{"compound": "melt-quenched amorphous Si0.51Al0.38Sr0.11OxNy (N/(N+O) = 0.22)", "method": "ML-r2SCAN+rVV10", "remark": "a learned potential made the glass", "density [g/cm³]": 2.98}